| Crystal | Functional | Remark | ΦBn [eV] |
|---|---|---|---|
| V3Si/α-Ga2O3 (0001) metal-semiconductor junction | ML-r2SCAN with HSE06 band edges | this method failed a lab check | 0.3 |
| PtSn4/AlGaN2 (10-10) metal-semiconductor junction | ML-r2SCAN with HSE06 band edges | this method failed a lab check | 1.9 |
| CuAl2/F-terminated diamond (110) metal-semiconductor junction | ML-r2SCAN with HSE06 band edges | this method failed a lab check | 0.7 |
| Sc3RuC4/Ge (100) metal-semiconductor junction | ML-r2SCAN with HSE06 band edges | this method failed a lab check | 0.3 |